Machine-learning estimates, not calculations

crystal; system; method; binding energy when E_F lies at the conduction band's bottom [eV]
monoclinic HfO2; substitutional Na on the Hf site paired with an extra Cu atom between lattice sites at nearest-neighbour distance; ML-HSE06; 0.05